crystal, symmetry, method, electronic contribution to the dielectric constant
SrCa2As2, P-3m1, ML-hybrid DFT (HSE06), 6.34